monoclinic O2Ti (C2/m, no. 12), (001) surface, from the bulk band edges by ML-DFT-HSE06 → ionization energy 8.1 eV